# Approximate values from a learned model for known or invented materials (not simulated directly)

Q: What does ML-r2SCAN+rVV10 give for amorphous Ti44Al24Ba20La12 oxide (remark: a learned potential made the glass)?
A: The gravimetric density is 4.40 g/cc.

Q: What does ML-r2SCAN+rVV10 give for glassy Se0.75Sb0.15Ge0.1 (remark: a learned potential made the glass)?
A: The gravimetric density is 4.61 g/cc.

Task: estimate the ML-r2SCAN+rVV10 result for glassy Zn0.6Si0.2Sn0.2O1.4 (remark: a learned potential made the glass).
Answer: gravimetric density 5.13 g/cc

Task: estimate the ML-r2SCAN+rVV10 result for glassy Ti0.32Si0.27Hf0.23Zn0.18O1.82 (remark: a learned potential made the glass).
Answer: gravimetric density 5.08 g/cc

Q: What does ML-r2SCAN+rVV10 give for amorphous Zr63Y30Co7 oxide (remark: a learned potential made the glass)?
A: The gravimetric density is 5.44 g/cc.

Q: What does ML-r²SCAN give for melt-quenched amorphous Ca0.65Ti0.19Zr0.16 (remark: a learned potential made the glass)?
A: The gravimetric density is 2.35 g/cc.

Q: What does ML-r2SCAN+rVV10 give for glassy In0.45Si0.34Ga0.21O1.67 (remark: a learned potential made the glass)?
A: The gravimetric density is 4.95 g/cc.

Q: What does ML-r2SCAN+rVV10 give for glassy Al0.92La0.08Ox (remark: a learned potential made the glass)?
A: The gravimetric density is 3.52 g/cc.